Predictions of a model fitted to DFT for materials that may not exist.

Calculations on a ZrC/Si(110) stack with ML-r2SCAN with HSE06 band edges (remark: this method failed a lab check) yield an electron barrier of 0.45 eV.

Calculations on ordered InS0.5Se0.5 (space group #186) with ML-HSE06+D3 yield an estimated band gap of 1.29 eV.

With ML-DFT-HSE06, we obtain for Re3Co3Sc18Sr6B4O6 (space group #14) an estimated band gap of 0.00 eV.

Calculations on cobalt at the zinc position in BaZn2As2O8 (space group #14) (at the allowed chemical potentials that minimize its formation energy) with ML-r2SCAN with HSE06 band edges (remark: further charges may be stable) yield a formation energy with Fermi level in mid gap of 0.15 eV.

With ML-DFT-r2SCAN, we obtain for AuIr3Y2Si4 (space group #115) a plasma frequency of 4.36 eV.

Calculations on Mg2Cs14Te10As5F49 (space group #15) with ML-r2SCAN+rVV10 yield a formation energy of -2.55 eV per atom.

With ML-r2SCAN+rVV10, we obtain for Cu3TaTe4(110) (P-43m) with a Rh(100) (Fm-3m) overlayer (remark: this method failed a lab check) a work of separation of 2.31 J/m².

With ML-r2SCAN+rVV10 with HSE06 band edges, we obtain for zinc blende-structured BP(110) with a Sn(100) overlayer an electron barrier of 1.33 eV.

Calculations on Ni2Sr5Sb (space group #140) with ML-DFT-r2SCAN yield a plasma frequency of 1.74 eV.

Calculations on the junction between BiGaO3 and Sr0.5Pb0.5Zr0.5Ge0.5O3, coherently strained to (001)-oriented KNbO3 with an ML model of a dielectric-dependent hybrid with spin–orbit coupling (remark: this method failed a lab check) yield a hole barrier from the first layer into the second of 0.11 eV.

With ML-r2SCAN+rVV10 with HSE06 band edges, we obtain for InSe(0001) (P-6m2) deposited on MnF2(110) (P4_2/mnm) a valence offset (film less substrate) of 1.64 eV.

Calculations on β-V2Cu3O8 with ML-DFT-r2SCAN yield a mean linear thermal expansion at 300 K of 8.7 ppm/K.

Calculations on Mg7CuBF4Br7 (space group #160) with ML-r2SCAN+rVV10 yield a shear modulus of 14.8 GPa.

With ML-r2SCAN+rVV10, we obtain for the Bi2SnLa4Te(116) surface (space group #119) a work function of 3.57 eV.

Calculations on TiGe3O8 (space group Cmmm) (at 300 K) with ML-DFT-r2SCAN yield an isotopically pure lattice thermal conductivity of 25.7 W/(m K).

With ML-r2SCANh, we obtain for MnScO2 (space group P63/mmc) (remark: without LO-TO splitting) a highest zone-center phonon of 604 cm⁻¹.

With ML-DFT-r2SCAN, we obtain for HfGa3 on α-Ga2O3(0001) an interface energy of -0.54 J/m².

Calculations on a single platinum impurity atom in Ir (space group #225) with ML-DFT-r2SCAN yield a heat of solution from its element of 0.26 eV.

With ML-RPBE, we obtain for the Ni3GaSi4(100) surface (space group #11) an adsorption energy of H by RPBE of -0.26 eV.

Calculations on CuAu(101) on Ca-ended CaZrO3(010) (orthorhombic perovskite structure) with ML-r2SCAN+rVV10 with HSE06 band edges yield an electron barrier of 2.45 eV.

Calculations on Hg on Se's site in CaHgSe2 (space group P3m1) with ML-DFT-HSE06 (remark: further charges may be stable) yield a transition level above valence band (+1/0) of 1.10 eV.

Calculations on the GaMnAg2(112) surface (space group #139) with ML-DFT-r2SCAN yield a work function of 4.39 eV.

With ML-r2SCAN+rVV10, we obtain for RbYGe2Te6 (space group R3) a formation energy of -0.63 eV per atom.

Calculations on a neutral sulfur-site vacancy in Sc3S12Sn (space group #123) (S-rich conditions) with ML-DFT-r2SCAN yield a formation energy of -0.26 eV.